Machine-learning estimates, not calculations

{"formula": "film of TbTe (100) on ZrSi2 (021)", "xc": "ML-estimated r2SCAN+rVV10", "work of separation [J/m²]": 1.21}
{"formula": "film of ScAl3N4 (010) [wurtzite (11-20)] on 4H SiC (11-20)", "xc": "ML-estimated r2SCAN+rVV10", "work of separation [J/m²]": 4.31}
{"formula": "P63/mmc Co(0001) on P6222 NbGe2(0001)", "xc": "ML-estimated r2SCAN+rVV10", "work of separation [J/m²]": 3.79}
{"formula": "Fd-3m HfMo2(110) on R-3m RbDyO2(10-14)", "xc": "ML-estimated r2SCAN+rVV10", "remark": "this method failed a lab check: work of separation", "work of separation [J/m²]": 1.87}
{"formula": "film of Sr3SnO (110) on Ru2B3 (10-10)", "xc": "ML-estimated r2SCAN+rVV10", "work of separation [J/m²]": 1.67}
{"formula": "film of LaMg3 (111) on KErTe2 (0001)", "xc": "ML-estimated r2SCAN+rVV10", "remark": "this method failed a lab check: work of separation", "work of separation [J/m²]": 0.71}
{"formula": "Fm-3m YSb(100) on Fm-3m PbS(111)", "xc": "ML-estimated r2SCAN+rVV10", "remark": "this method failed a lab check: work of separation", "work of separation [J/m²]": 0.55}
{"formula": "P63/mmc WB2(0001) on Fm-3m LaMg3(111)", "xc": "ML-estimated r2SCAN+rVV10", "work of separation [J/m²]": 3.48}
{"formula": "Au(111) on CaMoO4(001) (scheelite structure)", "xc": "ML-estimated r2SCAN+rVV10", "remark": "this method failed a lab check: a work of adhesion's change between two substrates", "work of separation [J/m²]": 0.44}
{"formula": "P4/nmm BiOCl(001) on P-3m1 Mg3Sb2(0001)", "xc": "ML-estimated r2SCAN+rVV10", "work of separation [J/m²]": 0.49}
{"formula": "Pd (001)/Si-terminated A15-type Mo3Si (110)", "xc": "ML-estimated r2SCAN+rVV10", "remark": "this method has passed no lab check, and failed one on pairs that react", "work of separation [J/m²]": 4.3}
{"formula": "film of NdMg2 (110) on Co2MnSn (100)", "xc": "ML-estimated r2SCAN+rVV10", "work of separation [J/m²]": 3.12}
{"formula": "film of GaAs (111)B on Cs2S3 (110)", "xc": "ML-estimated r2SCAN+rVV10", "work of separation [J/m²]": 0.6}
{"formula": "film of HfTe2 (0001) on FePd (101)", "xc": "ML-estimated r2SCAN+rVV10", "work of separation [J/m²]": 1.1}
{"formula": "P63/mmc Ti2InN(0001) on F-43m NiMnSb(110)", "xc": "ML-estimated r2SCAN+rVV10", "work of separation [J/m²]": 3.66}
{"formula": "film of YAg (110) on CaNb2O6 (010)", "xc": "ML-estimated r2SCAN+rVV10", "remark": "this method failed a lab check: work of separation", "work of separation [J/m²]": 1.96}
{"formula": "film of YPt3 (111) on PtSe2 (0001)", "xc": "ML-estimated r2SCAN+rVV10", "work of separation [J/m²]": 1.43}
{"formula": "film of LaSF (001) on BaSrTi2O6 (110) [perovskite (100)]", "xc": "ML-estimated r2SCAN+rVV10", "work of separation [J/m²]": 0.95}
{"formula": "film of MoP (10-10) on BaSiF6 (11-20)", "xc": "ML-estimated r2SCAN+rVV10", "remark": "this method failed a lab check: work of separation", "work of separation [J/m²]": 0.26}
{"formula": "film of AgInTe2 (110) on Sr2NBr (10-11)", "xc": "ML-estimated r2SCAN+rVV10", "work of separation [J/m²]": 0.79}
{"formula": "Ni (001)/BaO-terminated cubic perovskite-type BaTiO3 (001)", "xc": "ML-estimated r2SCAN+rVV10", "remark": "this method failed a lab check: a work of adhesion's change between two substrates", "work of separation [J/m²]": 0.77}
{"formula": "film of Y4C5 (010) on rhombohedral MoS2 (0001)", "xc": "ML-estimated r2SCAN+rVV10", "remark": "this method failed a lab check: work of separation", "work of separation [J/m²]": 1.12}
{"formula": "Im-3m Nb(110) on Pmmn Ag3Sn(001)", "xc": "ML-estimated r2SCAN+rVV10", "work of separation [J/m²]": 2.89}
{"formula": "film of Mo (100) on LaVO4 (001)", "xc": "ML-estimated r2SCAN+rVV10", "remark": "this method failed a lab check: work of separation", "work of separation [J/m²]": 2.07}
{"formula": "Pm-3m PdCu3(100) on I4/mmm Ca4As2O(001)", "xc": "ML-estimated r2SCAN+rVV10", "remark": "this method failed a lab check: work of separation", "work of separation [J/m²]": 1.58}
{"formula": "film of NbTe2 (20-1) on TaNi3 (010)", "xc": "ML-estimated r2SCAN+rVV10", "work of separation [J/m²]": 2.2}
{"formula": "Pnma Nb2C(100) on P63/mcm Ta5N6(0001)", "xc": "ML-estimated r2SCAN+rVV10", "work of separation [J/m²]": 4.43}
{"formula": "film of MoGe2 (001) on ThP (100)", "xc": "ML-estimated r2SCAN+rVV10", "work of separation [J/m²]": 1.99}
{"formula": "film of TaN (11-20) (P-6m2) on CuGaTe2 (103)", "xc": "ML-estimated r2SCAN+rVV10", "remark": "this method failed a lab check: work of separation", "work of separation [J/m²]": 1.9}
{"formula": "film of Ni3Ge (111) on MoSi2 (101)", "xc": "ML-estimated r2SCAN+rVV10", "work of separation [J/m²]": 3.87}
{"formula": "film of Nb3Te (111) on TiRu (111)", "xc": "ML-estimated r2SCAN+rVV10", "work of separation [J/m²]": 5.37}
{"formula": "film of CoSi2 (111) on PbSe (111)", "xc": "ML-estimated r2SCAN+rVV10", "remark": "this method failed a lab check: work of separation", "work of separation [J/m²]": 0.79}